Machine-learning estimates for real and hypothetical materials (not calculations).

When amorphous Si43K28Ta18B11 oxide is calculated with ML-r2SCAN with HSE06's shift (remark: a learned potential made the glass; this method failed a lab check), the estimated Tauc band gap is 5.32 eV.
When amorphous SiO₂/HfO₂ with a mixed-oxide dipole layer (50% Pm, 50% Yb, 3.6×10¹⁴ cations/cm²) is calculated with ML-DFT-r2SCAN (remark: a learned potential made the glass; this method failed a lab check; the HfO2 is largely crystalline), the ΔVth is -0.414 V.
We ran ML-r2SCAN+rVV10 on IrSeF (P3m1, no. 156) and found that its mh* is 1.00 mₑ.
We ran ML-r2SCAN+rVV10 on CuInHfTe₃ (Cmcm, no. 63) and found that its formation energy from the elements is -0.56 eV/atom.
We ran ML-r2SCAN with HSE06 band edges on Mn at the Li position (MnLi) in LiCuO (I4/mmm, no. 139) (remark: further charges may be stable) and found that its (0/+1) charge transition level above the VBM is 1.84 eV.
We ran ML-r2SCAN+rVV10 on ordered LaBr₂.₅Cl₀.₅ (Pm, no. 6) and found that its formation energy from the elements is -2.39 eV/atom.
We ran ML-DFT-HSE06 on Ca₃YV₄O₁₂ (Pm, no. 6) and found that its estimated energy gap is 1.40 eV.
When Sc₀.₇₇B₀.₁₈Ca₀.₀₅O₀.₃₆₅N₀.₇₄ glass is calculated with ML-r2SCAN+rVV10 (remark: a learned potential made the glass), the Young's modulus E is 136 GPa.
We ran ML-r2SCAN+rVV10 with HSE06 band edges on I4₁/amd LuPO₄ (110) with an I4/mmm Y₂BiO₂ (001) overlayer (remark: this method failed a lab check) and found that its barrier height ΦBn is 2.51 eV.
When a P2₁/c NdSe₂ (100)/R3̄m Bi₂Te₂S (0001) heterostructure is calculated with ML-r2SCAN+rVV10 with HSE06 band edges (remark: 4f levels left out), the hole barrier from NdSe₂ into Bi₂Te₂S is 0.11 eV.
When CaLaZnTaO₆ (Pc, no. 7) is calculated with ML-r2SCANh, the εs is 28.5.
When La₄InAu (P2₁/m, no. 11) is calculated with ML-DFT-r2SCAN, the Drude plasma energy ħΩ_p is 2.18 eV.
We ran an ML model of the study of adsorption in HSE06+D4 (starting from r2SCAN+rVV10's structures) on the (110) facet of AgScS₂ (I4̄2d, no. 122) and found that its H adsorption energy (HSE06+D4) is 0.84 eV.
When the Ta (110)/Sb₂O₃ (100) interface is calculated with ML-r2SCAN+rVV10 with HSE06 band edges, the barrier height ΦBn is 1.08 eV.
When an I4₁/amd BaCu₂O₂ (112)/P2₁/m ZrS₃ (001) heterostructure is calculated with ML-r2SCAN+rVV10 with HSE06 band edges, the hole barrier from BaCu₂O₂ into ZrS₃ is 0.83 eV.
When NaYbP₂O₇ (P2₁/c, no. 14) is calculated with ML-DFT-r2SCAN, the electron effective mass m* is 48 mₑ.
We ran ML-DFT-r2SCAN on Ti5Si3 on ZnO(000-1) and found that its interfacial energy σ is -2.13 J m⁻².
When amorphous Zr37Ti33Bi30 oxide is calculated with ML-r2SCAN+rVV10 (remark: a learned potential made the glass), the Young's modulus E is 96 GPa.
When the (001) facet of Mo₂Se₃Te₄ (C2, no. 5) is calculated with ML-r2SCAN+rVV10, the surface energy γ is 0.15 J m⁻².
When the Im3̄m Ta (100)/I4/mmm K₂MgH₄ (001) interface is calculated with ML-r2SCAN+rVV10 (remark: this method failed a lab check), the interfacial work of separation is 0.75 J m⁻².
When the InAs₀.₆₈₇₅P₀.₂₅Sb₀.₀₆₂₅/Al₀.₃₇₅Ga₀.₆₂₅As₀.₈₇₅P₀.₁₂₅ heterojunction, strained to GaAs (001) is calculated with ML-HSE06 with spin–orbit coupling (remark: this method failed a lab check), the electron barrier from InAs₀.₆₈₇₅P₀.₂₅Sb₀.₀₆₂₅ into Al₀.₃₇₅Ga₀.₆₂₅As₀.₈₇₅P₀.₁₂₅ is 0.86 eV.
When amorphous B64Al28Y4Hf4 oxide is calculated with ML-r2SCAN+rVV10 (remark: a learned potential made the glass), the Young's modulus E is 64 GPa.
We ran ML-DFT-HSE06 on LaB3O6 (R3) and found that its estimated energy gap is 7.20 eV.
We ran ML-r2SCAN+rVV10 with HSE06 band edges on the Rh (001)/BiOCl (001) interface and found that its barrier height ΦBn is 0.06 eV.
When the GaAs/AlAs₀.₅₆₂₅P₀.₄₃₇₅ heterojunction, strained to AlAs₀.₈₇₅Sb₀.₁₂₅ (001) is calculated with ML-HSE06 with spin–orbit coupling (remark: this method failed a lab check), the hole barrier from GaAs into AlAs₀.₅₆₂₅P₀.₄₃₇₅ is 0.70 eV.
We ran ML-DFT-r2SCAN on an AuSi/a-Al₂O₃ stack (remark: a learned potential made the glass) and found that its unrelaxed W_sep is 1.32 J m⁻².
We ran ML-DFT-r2SCAN on the (201̄) facet of Ba₅Sb₂O₂ (C2/m, no. 12) and found that its IP is 2.76 eV.
When the Bi (0001)/monolayer ZrS₂ junction is calculated with ML-r2SCAN+rVV10, the unrelaxed work of adhesion is 0.35 J m⁻².
When K6Cd9I8Br16 (C2/m) is calculated with ML-DFT-r2SCAN, the bulk elastic modulus is 16.4 GPa.
We ran ML-r2SCAN+rVV10 on Be₃HgTe₄Mo₃Se₆ (P1̄, no. 2) and found that its mh* is 0.94 mₑ.
When Y vacancy in YSiBO5 (C2/c) is calculated with ML-DFT-HSE06 (remark: further charges may be stable), the (−1/0) charge transition level above the VBM is 1.30 eV.
We ran ML-r2SCAN+rVV10 on the (110) surface of YWN3 (C2/c) and found that its IP is 5.39 eV.